Approximate values from a learned model

| compound | space group | case | theory | κ<sub>lat</sub> without phonon-isotope scattering [W/mK] |
|---|---|---|---|---|
| MgCdS2 | Cm | at 300 K | ML-r²SCAN | 8.3 |
| Lu<sub>2</sub>MoO<sub>5</sub> | P4/m, No. 83 | at T = 300 K | ML-r2SCAN+rVV10 | 5.4 |